Values estimated by a neural network for real and hypothetical materials (not calculations):

compound; method; remark; result
In0.9375Al0.0625As/GaAs0.1875Sb0.8125 on In0.1875Al0.8125Sb(001); ML-HSE06 + SOC; this method failed a lab check; ΔEc (GaAs0.1875Sb0.8125 relative to In0.9375Al0.0625As) 0.47 eV
AlGaSb (Al fraction 0.6875)/InAlAs (In fraction 0.875) heterojunction, strained to Zn0.6875Cd0.3125Se (110); ML-HSE06 + SOC; this method failed a lab check; ΔEc (In0.875Al0.125As relative to Al0.6875Ga0.3125Sb) -0.52 eV
SiGe (Ge fraction 0.1875)/SiGe (Ge fraction 0.4375) heterojunction, strained to Si (110); ML-HSE06 + SOC; this method failed a lab check; ΔEc (Si0.5625Ge0.4375 relative to Si0.8125Ge0.1875) 0.06 eV
SiGe (Ge fraction 0.875)/GaAs heterojunction, strained to Si0.8125Ge0.1875 (001); ML-HSE06 + SOC; this method failed a lab check; ΔEc (GaAs relative to Si0.125Ge0.875) 0.03 eV
In0.375Al0.625As0.5625P0.4375/Si0.75Ge0.25 on Si0.5Ge0.5(001); ML-HSE06 + SOC; this method failed a lab check; ΔEc (Si0.75Ge0.25 relative to In0.375Al0.625As0.5625P0.4375) -0.35 eV
InGaAs (In fraction 0.75)/AlPSb (Sb fraction 0.6875) heterojunction, strained to InP (001); ML-HSE06 + SOC; this method failed a lab check; ΔEc (AlP0.3125Sb0.6875 relative to In0.75Ga0.25As) 0.93 eV
AlGaAs (Al fraction 0.625)/AlAsP (P fraction 0.3125) heterojunction, strained to Ge (001); ML-HSE06 + SOC; this method failed a lab check; ΔEc (AlAs0.6875P0.3125 relative to Al0.625Ga0.375As) -0.37 eV
InAlAs (In fraction 0.125)/SiGe (Ge fraction 0.625) heterojunction, strained to GaAs (110); ML-HSE06 + SOC; this method failed a lab check; ΔEc (Si0.375Ge0.625 relative to In0.125Al0.875As) -0.11 eV